Task: estimate the ML-r2SCAN and r2SCAN+rVV10 result for MgBe₅P₄ [P2/m].
Answer: high-frequency dielectric constant 9

Q: What does ML-HSE06 give for NaPa₂UO₈ [F222]?
A: The high-frequency dielectric constant is 4.6.

Q: What does ML-r2SCAN+U and HSE06 give for Ti₃WO₈ [P2/m]?
A: The high-frequency dielectric constant is 7.1.

Task: estimate the ML-r2SCAN and r2SCAN+rVV10 result for AgTlAl₄Se₈ [C2].
Answer: high-frequency dielectric constant 6.8

Q: What does ML-HSE06 give for cesium metaarsenite [C2/c]?
A: The high-frequency dielectric constant is 2.8.

Task: estimate the ML-r2SCAN result for LiCaSnBrCl4 [Cm].
Answer: clamped-ion permittivity ε∞ computed with the r2SCAN functional 3.4

Task: estimate the ML-r2SCAN0 result for Y4B4S3O9 [P-1].
Answer: high-frequency dielectric constant 3.7

Task: estimate the ML-r2SCAN and r2SCAN+rVV10 result for SrAg₂SiSe₂S₂ [C2].
Answer: high-frequency dielectric constant 6.3

Task: estimate the ML-HSE06 result for Cs₃SbPt₃S₁₀ [P-3].
Answer: high-frequency dielectric constant 6.0

Q: What does ML-HSE06 give for FrTi4CoS2O13 [Cmc21]?
A: The high-frequency dielectric constant is 3.8.

Q: What does ML-HSE06 give for Rb₅Mg₂Br₆Cl₃ [R3]?
A: The high-frequency dielectric constant is 2.6.

Task: estimate the ML-HSE06 result for C₇H₇BF₃KO [Pca2₁].
Answer: high-frequency dielectric constant 2.3

Q: What does ML-r2SCAN and r2SCAN+rVV10 give for RbTbO₂ [R-3m]?
A: The high-frequency dielectric constant is 3.5.

Q: What does ML-r2SCAN give for MgSbO2Cl [P21/m]?
A: The clamped-ion permittivity ε∞ computed with the r2SCAN functional is 3.8.

Q: What does ML-HSE06, on the structure from r2SCAN give for MnGe₂B₂O₇ [R3m]?
A: The high-frequency dielectric constant is 3.1.

Q: What does ML-HSE06 give for Ac₂LaNdO₆ [Pnma]?
A: The high-frequency dielectric constant is 3.9.